Task: estimate the ML-DFT-HSE06 result for strontium scandium sulfide (SrSc5S8) [Cm].
Answer: estimated band gap 0.00 eV